ML-r2SCAN meta-GGA predicts that ordered Cs0.5Rb0.5Au in P1 has a largest longitudinal g of 114 mV m/N.

ML-r2SCAN+U and HSE06 predicts that Sr2MnAl3O8 in P21 has a largest longitudinal g of 77 mV m/N.

ML-r2SCAN meta-GGA gives Ca11Ga14O32 in C2 a largest longitudinal g of 24 mV m/N.

ML-r2SCAN meta-GGA predicts that BaZnSiO4 in P212121 has a largest longitudinal g of 16 mV m/N.